These calculated values have been blurred a little, so none is exact

approximate HSE06 gives Cu migration by the vacancy mechanism in ZnS in F-43m (zinc-blende, on Zn's site, paired with a vacancy of Zn, charge -3) (remark: The guest and the vacancy have formal charges of one sign, so they may repel, and be kept together only by the definition) an E_mig for 3D diffusion of 1.3 eV. approximate HSE06 predicts that the F(O)–F(O) center in zircon (ZrSiO₄) (remark: F_O–F_O(0) has rearranged away from the named sites; the host may rearrange around F_O–F_O(0); the host may rearrange around F_O–F_O(-1)) has a charge-state transition level (0/1-) referenced to the VBM of 5.95 eV. approximate HSE06 predicts that Sn(Si) in α-quartz SiO₂ in P3₂21, No. 154 has a charge-state transition level (0/1-) referenced to the VBM of 6.47 eV. approximate HSE06 gives the S(O)–Al(Hf) center in baddeleyite-type HfO₂ (remark: a level of Al_Hf–S_O may be missing) a pair binding energy for Al(Hf)¹⁻ + S(O)⁴⁺ ⇌ (Al(Hf)–S(O))³⁺ (positive = bound) of 4.16 eV. approximate HSE06 gives the Hf(Y)–F(O) center in C-type Y₂O₃ a charge-state transition level (0/1-) referenced to the VBM of 5.32 eV. approximate HSE06 predicts that C on O's site next to F on O's site in HfZrO4 in Pc (an ordered alloy) (remark: the host may rearrange around C_O–F_O(+7); C_O–F_O(+7) may not be converged; the host may rearrange around C_O(+6); C_O(+6) may not be converged) has a pair binding energy for C(O)⁶⁺ + F(O)¹⁺ ⇌ (C(O)–F(O))⁷⁺ (positive = bound) of -1.47 eV. approximate r2SCAN gives In migration by the vacancy mechanism in BAs in F-43m (zinc-blende, on B's site, paired with a vacancy of B, charge -3) (remark: The r2SCAN search in 216 sites also met a path whose top is at only about 3.4 eV) an E_mig for 3D diffusion of 3.84 eV. approximate HSE06 predicts that the Y(Zr)–N(O) center in baddeleyite (ZrO₂) has a pair binding energy for N(O)¹⁻ + Y(Zr)¹⁻ ⇌ (N(O)–Y(Zr))²⁻ (positive = bound) of -0.33 eV. approximate HSE06 gives the Sn(In)–Sn(In) center in In1 P1 a pair binding energy for Fermi level at the valence band maximum (positive = bound) of -0.06 eV. approximate HSE06 predicts that the V(Si)–V(Ge) center in zincblende SiGe (ordered arrangement of the alloy atoms) (remark: v_Ge–v_Si can rearrange into a lower defect) has a charge-state transition level (2-/3-) referenced to the VBM of 1.21 eV. approximate HSE06 gives S on Si's site next to S on Si's site in diamond cubic Si in Fd-3m a charge-state transition level (1+/0) under the CBM of -0.53 eV. approximate HSE06 gives the Hᵢ–Nb(Mo) center in 2H-MoS₂ (remark: at or just beyond a band edge in HSE06) a charge-state transition level (0/1-) referenced to the VBM of 0.84 eV.